compound; space group; method; result
Mn3Sc2Pd; P4/mmm; ML-r²SCAN; plasma frequency ω_p 3.67 eV
BaAgAu10; Pmmm; ML-r²SCAN; plasma frequency ω_p 5.17 eV
La12Ti4Zn2Sn9Pd9; Pmm2; ML-r²SCAN; plasma frequency ω_p 1.44 eV
MgTiCo2; P4/mmm; ML-r²SCAN, from the Fermi surface; ⟨ω_p⟩ 3.49 eV